Machine-learning estimates, not calculations

Compound & Space group & Case & Method & Remark & Result \\
\hline
monoclinic zirconium dioxide & No. 14 & (Na$_{i}$ + Cr$_{i}$) complex & ML-estimated HSE06 hybrid DFT & - & pair binding energy for neutral defects (energy released on pairing) 0.78 eV \\
alpha-quartz germania & No. 152 & (Si$_{Ge}$ + Se$_{O}$) complex & estimated HSE06 hybrid DFT & - & pair binding energy for neutral defects (energy released on pairing) -0.29 eV \\
HfSiO4 & I41/amd & B on Si's site next to Ge on Si's site & surrogate HSE06 hybrid DFT & - & pair binding energy for (B$_{Si}$–Ge$_{Si}$) (q = +1) from B$_{Si}$ (q = +1) + Ge$_{Si}$ (q = 0) (energy released on pairing) 0.24 eV \\
rutile (titania) & - & (Si$_{O}$ + Ge$_{Ti}$) complex & ML-estimated HSE06 hybrid DFT & - & pair binding energy for (Ge$_{Ti}$–Si$_{O}$) (q = -1) from Ge$_{Ti}$ (q = 0) + Si$_{O}$ (q = -1) (energy released on pairing) 0.39 eV \\
diamond (carbon) & - & pair made of the vanadium interstitial and As at a substitutional site & ML-estimated HSE06 hybrid DFT & - & pair binding energy for E$_{F}$ = E$_{v}$ + E$_{g}$/2 (energy released on pairing) 0.19 eV \\
SiC & P63mc & Y migration by the interstitial mechanism, 4H, charge +3 & estimated HSE06 hybrid DFT & - & migration barrier 2.68 eV \\
diamond cubic Si & Fd-3m & P on Si's site next to interstitial C & ML-estimated HSE06 hybrid DFT & - & pair binding energy for (P$_{Si}$–C$_{i}$) (q = 0) from P$_{Si}$ (q = +1) + C$_{i}$ (q = -1) (energy released on pairing) 0.86 eV \\
bixbyite In2O3 & Ia-3 & interstitial Co next to interstitial O & estimated HSE06 hybrid DFT & shallow levels aren't counted & transition level ε(+2/+1) measured from the VBM 1.31 eV \\
α-aluminum oxide & - & (Zr$_{Al}$ + Fe$_{Al}$) complex & ML-predicted HSE06 hybrid DFT & shallow levels aren't counted & transition level ε(-1/-2) measured from the VBM 7.24 eV \\
β-gallium(III) oxide & No. 12 & (Li$_{i}$ + Ba$_{Ga}$) complex & estimated HSE06 hybrid DFT & - & pair binding energy for (Ba$_{Ga}$–Li$_{i}$) (q = 0) from Ba$_{Ga}$ (q = -1) + Li$_{i}$ (q = +1) (energy released on pairing) 0.7 eV \\
α-quartz silicon dioxide & No. 154 & (Se$_{O}$ + Fe$_{Si}$) complex & surrogate HSE06 hybrid DFT & shallow levels aren't counted & transition level ε(0/-1) measured from the VBM 3.63 eV \\
cubic ceria & - & Ge substitutional on Ce paired with a Cl substitutional on O & ML-predicted HSE06 hybrid DFT & - & pair binding energy for (Cl$_{O}$–Ge$_{Ce}$) (q = -1) from Cl$_{O}$ (q = +1) + Ge$_{Ce}$ (q = -2) (energy released on pairing) 1.05 eV \\